Estimated by a model fitted to DFT

* Pm-3m ScPt(110) on Pm-3m ScAl3(110): surrogate r2SCAN+rVV10 ideal work of separation 2.53 J/m^2
* Lu (101̄0) grown on Zr₃Si (100): surrogate r2SCAN+rVV10 ideal work of separation 3.08 J/m^2
* Im-3m Na(100) on Fm-3m MgS(100): surrogate r2SCAN+rVV10 (remark: this method failed a lab check: work of separation) ideal work of separation 0.39 J/m^2
* Fdd2 Y3Ge5(010) on Fm-3m Ni(111): surrogate r2SCAN+rVV10 ideal work of separation 2.78 J/m^2
* I4/mmm Pt2Si(112) on Pm-3m CoAl(110): surrogate r2SCAN+rVV10 ideal work of separation 4.25 J/m^2
* Ti₃SiC₂ (0001) grown on SrPd₅ (112̄1): surrogate r2SCAN+rVV10 ideal work of separation 4.41 J/m^2
* Ti (0001) grown on PdHg (110): surrogate r2SCAN+rVV10 ideal work of separation 3.47 J/m^2
* WC (101̄0) grown on Sr₃Sn₂O₇ (100): surrogate r2SCAN+rVV10 (remark: this method failed a lab check: work of separation) ideal work of separation 0.66 J/m^2
* NiSb (0001) grown on Ag₂MoO₄ (111): surrogate r2SCAN+rVV10 (remark: this method failed a lab check: work of separation) ideal work of separation 1.48 J/m^2
* PrSF (001) grown on MoSe₂ (0001): surrogate r2SCAN+rVV10 ideal work of separation 0.32 J/m^2
* Cu₂CdSnS₄ (001) grown on BaI₂ (100): surrogate r2SCAN+rVV10 ideal work of separation 0.29 J/m^2
* NiSi (011) grown on LaBi (100): surrogate r2SCAN+rVV10 ideal work of separation 1.53 J/m^2
* Sb₂Te (0001) grown on Ni₃Se₂ (011̄2): surrogate r2SCAN+rVV10 ideal work of separation 0.33 J/m^2
* TiSi (001) grown on BaMg₂Bi₂ (0001): surrogate r2SCAN+rVV10 (remark: this method failed a lab check: work of separation) ideal work of separation 1.25 J/m^2
* Pnma NdScO3(001) on Pbam Bi2Al4O9(100): surrogate r2SCAN+rVV10 ideal work of separation 0.74 J/m^2
* Pr₂O₂Se (0001) grown on Ba₂ZnN₂ (001): surrogate r2SCAN+rVV10 ideal work of separation 0.79 J/m^2